Predictions of a model fitted to DFT

[ML-r2SCAN] Sn3RhAu in Cmcm: minimum plasma energy ħω_p = 3.70 eV
[ML-r2SCAN] SrPu2Nb2O6 in P4/mmm: minimum plasma energy ħω_p = 0.39 eV